{"compound": "In0.47Sn0.26Ga0.27O1.63 glass", "method": "ML-r²SCAN+rVV10", "remark": "a learned potential made the glass", "formation energy [eV/atom]": -1.8}